Estimates, from a fitted model

Columns: ML-estimated forbidden gap [electronvolts]; ML-estimated volume per atom [Å³ per atom]
Ag3TmTe3, 0.56 26.6
AgSbIn2Se6, 1.36 25.8
Hg0.76Cd0.24Se, 0.45 28.4
In0.1Ga0.9Bi0.0318Sb0.9682, 0.55 29.2
MoZn9Gd3P11, 0.75 19.28
K2SeI6, 1.32 39.9
K2.85Na0.15Bi, 0.43 43.7
TeAsF, 1.64 23.8
KVPbO4, 3.06 16.93
Tl4Ta2O11, 2.41 12.98
TaYSr2S6, 1.74 23.2
Zn3Gd4Pr3Cs3Te15, 1.50 35.0
Ga1.96Cr0.04O3, 4.67 10.47
Al0.3In1.7FeSe4, 1.32 25.8
Na0.98Ag0.02AsSe2, 1.76 25.7
ZrCuBaSe3, 0.97 24.5
Ga2NiSe4, 1.17 22.4
Ho21Rb6Te34Cl, 1.28 34.9
Ca(BiS2)2, 1.21 25.2
P2PdS6, 1.65 22.2
OsNiCo2O6, 0.83 10.06
La2Si0.7VCo0.3O6, 1.40 12.11
PbBi3Li3Se2S6, 0.80 23.2
TaCd2CoO6 (P21/c), 2.13 11.38
O6Si2SnSr, 4.31 14.02
Sr2Ni0.16Zn0.84TeO6, 4.09 12.54
BiYSeSO, 0.60 21.9
O2H8SnCl6, 4.77 16.56
Na2Co2Sb4Mo3O18, 2.08 14.22
Tm0.9Er0.1CoO3, 1.56 10.16
potassium hexabromotitanate, 1.76 31.2
Rb0.92Tl0.08AlSe2, 2.87 30.4